Estimated by a model fitted to DFT

We ran ML-estimated HSE06 on a nearest-neighbor pair of a cadmium atom occupying a silicon site and calcium on the silicon site in α-quartz SiO2 (space group P3221) (remark: shallow levels aren't counted) and found that its +2/+1 thermodynamic level (from VBM) is 0.15 eV.
We ran ML-HSE06 on As on O's site next to F on O's site in m-HfO2 (remark: shallow levels aren't counted) and found that its +6/+4 thermodynamic level (from VBM) is 1.49 eV.
We ran surrogate HSE06 on a Be_C substitution paired with scandium substituting for carbon in diamond (C) (remark: shallow levels aren't counted) and found that its transition level above valence band (+1/0) is 0.75 eV.
We ran ML-HSE06 on the Fe_Si substitutional defect directly beside Mg substituting for Si in beta-Si3N4 (space group P63/m) (remark: shallow levels aren't counted) and found that its energy of the +1/0 transition above the valence band top is 0.2 eV.
We ran surrogate HSE06 on La on Al's site next to interstitial Ni in α-Al2O3 (remark: shallow levels aren't counted) and found that its +2/+1 level relative to the VBM is 2.95 eV.
We ran estimated HSE06 on Mo in place of one Ga atom paired with a Nb atom occupying a Ga site in wurtzite GaN (remark: shallow levels aren't counted) and found that its transition level above valence band (+1/0) is 2.74 eV.
When interstitial W diffusion in Y2O3 (space group Ia-3) (bixbyite, charge +4) is calculated with ML-r2SCAN, the activation energy for migration is 2.14 eV.
When zirconium replacing a gallium atom beside fluorine at an oxygen site in monoclinic Ga2O3 is calculated with ML-estimated HSE06, the binding energy in the neutral charge state is -0.62 eV.
We ran ML-predicted HSE06 on interstitial Fe next to interstitial Ni in diamond cubic Si (space group Fd-3m) (remark: shallow levels aren't counted) and found that its location of ε(+1/0) above the valence band edge is 0.74 eV.
When a nearest-neighbor pair of an extra, interstitial Be atom and substitutional Ga on the Zn sublattice in B4 ZnO is calculated with ML-estimated HSE06, the complex binding energy for total charge +1 is -0.72 eV.
When a H atom occupying a Si site beside substitutional As on the C sublattice in 4H-SiC (space group P63mc) is calculated with ML-estimated HSE06 (remark: shallow levels aren't counted), the -1/-2 charge-state transition energy above the VBM is 2.19 eV.
When the Se_O-V_N pair in orthorhombic Si2N2O is calculated with ML-HSE06, the binding energy for E_F pinned at mid-gap is 0.95 eV.
We ran ML-predicted HSE06 on substitutional Zn on the Ge site next to one H atom in an interstitial position in diamond-cubic Ge (space group Fd-3m) and found that its binding energy (positive if they attract) (Zn_Ge(-2) + H_i(+1) → Zn_Ge–H_i(-1)) is 1.1 eV.
When an extra, interstitial Co atom beside C at a Zn site in zinc-blende ZnSe is calculated with estimated HSE06, the neutral complex dissociation energy is 1.69 eV.
When a nearest-neighbor pair of interstitial Li and F replacing an As atom in zinc-blende GaAs is calculated with ML-predicted HSE06 (remark: shallow levels aren't counted), the depth of the +3/+1 level below the CBM is 1.06 eV.
We ran ML-estimated HSE06 on the 1NN complex of an interstitial H atom with Mg occupying one Zr site in Hf0.5Zr0.5O2 in hafnia's polar orthorhombic form, with Hf and Zr in alternate (001) planes (remark: shallow levels aren't counted) and found that its transition level above valence band (-1/-3) is 4.44 eV.
When mobile interstitial Sb with charge +3 in zinc-blende GaP is calculated with ML-predicted r2SCAN, the rate-limiting migration barrier is 1.6 eV.
We ran ML-estimated HSE06 on the Ca_Mg-Li_Mg complex in MgO (space group Fm-3m) (remark: shallow levels aren't counted) and found that its ε(0/-1) referenced to the valence band edge is 0.66 eV.
We ran ML-predicted HSE06 on the B_La-Sr_La pair in hexagonal La2O3 (remark: shallow levels aren't counted) and found that its transition level above valence band (+1/0) is 0.86 eV.
When the Mo interstitial with charge +6 in anatase TiO2 is calculated with ML-r2SCAN, the migration barrier is 2.27 eV.
We ran surrogate HSE06 on the first-neighbour pair formed by substitutional Sn on the Al site and substitutional B on the Al site in wurtzite AlN and found that its binding energy for E_F pinned at the conduction band's bottom is 0.72 eV.
When the B-on-In substitution adjacent to Na substituting for Ga in crystalline InGaZnO4, with Ga and Zn ordered in rows is calculated with estimated HSE06, the binding energy, neutral complex from neutral partners is 1.08 eV.
We ran ML-estimated HSE06 on the +1 state of Cr_i in In2O3 (space group Ia-3) (bixbyite) and found that its activation energy for migration is 0.82 eV.
When the +2 state of mobile interstitial Mn in hafnon, HfSiO4 is calculated with estimated r2SCAN, the long-range migration barrier is 0.41 eV.
We ran ML-estimated HSE06 on the Na_Sn-Ti_Sn complex in rutile SnO2 (remark: shallow levels aren't counted) and found that its transition level above valence band (+2/+1) is 0.17 eV.
When interstitial Fe next to interstitial H in zinc-blende CdTe is calculated with ML-estimated HSE06 (remark: shallow levels aren't counted), the ε(+3/+2) above the valence band maximum is 0.06 eV.
When interstitial Zr atoms [+2] in rhombohedral LiTaO3 is calculated with estimated r2SCAN, the migration barrier is 1.98 eV.
We ran estimated HSE06 on Se interstitial carrying total charge 0 in ZrSiO4 (zircon-type) and found that its migration barrier is 0.43 eV.
When the Sc_Zr substitutional defect directly beside an extra Cl atom between lattice sites in monoclinic ZrO2 (space group P21/c) is calculated with estimated HSE06, the binding energy (positive if they attract) (between neutral defects) is 2.43 eV.
When Si on Mo's site next to Si on Mo's site in bulk 2H-MoS2 is calculated with surrogate HSE06, the complex binding energy with E_F at mid-gap is 0.28 eV.
We ran ML-HSE06 on S on Ge's site next to interstitial Mn in SiGe, ordered as zinc blende (the real alloy is random) (remark: shallow levels aren't counted) and found that its distance of the +1/0 level below the conduction band is 0.23 eV.
When a La atom occupying a W site paired with Ti substituting for W in 2H-WSe2 is calculated with ML-HSE06, the binding energy (positive if they attract) (La_W(+1) + Ti_W(0) → La_W–Ti_W(+1)) is 0.96 eV.